Surrogate-model predictions for materials that may not exist:

crystalline MoPd on amorphous HfO2 | ML-r2SCAN (remark: a learned potential made the glass) | work per unit area to separate the interface without relaxation 2.23 J m⁻²